- Sc3Ge2Se3 [#139]: ML-DFT-r2SCAN ħω of the lowest plasmon 18.7 eV